1. Zr3NiPd2W3 (space group P-62m): ML-r2SCAN B$_{0}$ 199 GPa
2. NiHfF$_{6}$ (space group R-3): ML-r²SCAN+U B$_{0}$ 17.1 GPa
3. Al$_{2}$In$_{6}$As$_{6}$Se$_{3}$ (space group Cm): ML-r²SCAN+rVV10 B$_{0}$ 49.2 GPa
4. LiSi$_{2}$Ni$_{2}$N$_{2}$O$_{12}$ (space group P2$_{1}$/c): ML-r²SCAN+U B$_{0}$ 65 GPa
5. La$_{4}$Al$_{6}$O$_{15}$ (space group C2/c): ML-r2SCAN B$_{0}$ 114 GPa
6. CuCr2O6 (space group P-1): ML-r²SCAN+U B$_{0}$ 46.7 GPa
7. AcPaMo$_{2}$O$_{8}$ (space group I-4): ML-r²SCAN+U B$_{0}$ 157 GPa
8. Zr2TiN (space group P63/mmc): ML-r2SCAN B$_{0}$ 136 GPa